Properties predicted by machine learning for real and hypothetical materials (not simulated directly):

Q: What does ML-r²SCAN+rVV10 give for Pnma SrHfO3(010) on I41/amd YSi2(001) (remark: this method failed a lab check)?
A: The work of separation is 1.4 J/m².

Q: What does ML-r²SCAN+rVV10 give for TiSe₂/1L PdSe₂?
A: The unrelaxed work of separation is 0.3 J/m².

Task: estimate the ML-r2SCAN result for a TmScH₂C₂(20-21) slab (P-6m2, No. 187).
Answer: work function 3.1 eV

Q: What does ML-r2SCAN give for Mg2Si2Ag4Se7S (P1) (temperature: 300)?
A: The mean lattice thermal conductivity with one isotope of each element at 300 K by the Boltzmann equation in r2SCAN is 0.4 W/(m K).

Q: What does an ML model of a dielectric-dependent hybrid + SOC give for the LaLuO₃/LaLu₀.₇₅Sc₀.₂₅O₃ heterojunction, (001) orientation, at the in-plane lattice constant of LaScO₃ (remark: this method failed a lab check)?
A: The electron barrier from the first layer into the second is -0.2 eV.

Q: What does ML-r2SCAN give for a RuAl contact to GaSb(110)?
A: The interface energy is 0.9 J/m².

Q: What does ML-r2SCAN give for a neutral C vacancy in C4H4O2N2 (P-1) (C-rich)?
A: The formation energy is 0.4 eV.

Q: What does ML-r²SCAN+rVV10 give for SrAgP(10-10)/cubic ZnS(100) (remark: this method failed a lab check)?
A: The work of separation is 0.8 J/m².